Calculated results with some random noise added

approximate DFT-HSE06 predicts that an Al_Si-C_Si pair in 3C-SiC has an E_bind for Al_Si⁻ + C_Si⁰ ⇌ (Al_Si–C_Si)⁻ (positive if bound) of 0.02 eV. approximate DFT-HSE06 predicts that Ca on Al's site next to a vacancy of Al in wurtzite AlN (space group P63mc) (remark: Ca_Al–v_Al(-4) may not be converged; Ca_Al–v_Al can rearrange into a lower defect; v_Al can rearrange into a lower defect) has an E_bind for Ca_Al⁻ + V_Al³⁻ ⇌ (Ca_Al–V_Al)⁴⁻ (positive if bound) of -0.83 eV. approximate DFT-HSE06 gives a S_O-Zr_Hf pair in monoclinic HfO2 (space group P2_1/c, #14) an E_bind for S_O⁴⁺ + Zr_Hf⁰ ⇌ (S_O–Zr_Hf)⁴⁺ (positive if bound) of -0.1 eV. approximate DFT-HSE06 predicts that a N_Se-Ta_W pair in 2H-WSe2 (space group P6_3/mmc, #194) has an E_bind for neutral pair from neutral constituents (positive if bound) of 0.12 eV. approximate DFT-HSE06 predicts that a C_Ga-V_Ga pair in GaN has an E_bind for neutral pair from neutral constituents (positive if bound) of 4.02 eV. approximate DFT-r2SCAN predicts that migration of the N_P–V_P pair in InP (charge state -1) has a 3D migration energy barrier Em of 2.07 eV. approximate DFT-HSE06 gives a Be_Ga-N_O pair in monoclinic Ga2O3 an E_bind for neutral pair from neutral constituents (positive if bound) of 0.43 eV. approximate DFT-HSE06 predicts that a C_N-Ti_Si pair in β-Si3N4 has an ε(0/−) − Ev of 0.89 eV. approximate DFT-HSE06 gives C on Al's site next to a vacancy of Al in α-Al2O3 (space group R-3c) (remark: C_Al–v_Al(-5) may not be converged; the host may rearrange around C_Al–v_Al(-7); C_Al–v_Al(-7) may not be converged) an ε(5−/7−) − Ev of 6.96 eV. approximate DFT-HSE06 predicts that a Ge_Zr-La_Zr pair in monoclinic ZrO2 (space group P2_1/c, #14) (remark: the host may rearrange around La_Zr(+1)) has an E_bind for Ge_Zr⁺ + La_Zr⁺ ⇌ (Ge_Zr–La_Zr)²⁺ (positive if bound) of 0.11 eV. approximate DFT-HSE06 gives a Ga_In-Zn_In pair in c-In2O3 an Ec − ε(0/−) of 1.15 eV. approximate DFT-HSE06 predicts that a N_O-N_O pair in ordered Hf0.5Zr0.5O2 (space group Pc, #7) (ordered alloy phase) has an ε(+/2−) − Ev of 3.38 eV.